According to ML-G0W0 with spin-orbit coupling, GaSc<sub>7</sub>N<sub>8</sub> (Cm) has an estimated band gap of 1.5 eV.
At the ML-r2SCAN level, InNb<sub>4</sub>S<sub>8</sub> (P6<sub>3</sub>/mmc) shows an energy of formation of -1.2 eV/atom.
According to ML-r²SCAN+U+rVV10, Mg<sub>2</sub>SiO<sub>6</sub> (I4<sub>1</sub>/a) has a mean electron mass of 2.1 m_e.
According to ML-r²SCAN+rVV10, the Tl (10-10)–monolayer ZrS<sub>3</sub> interface has a unrelaxed work of separation of 0.4 J/m².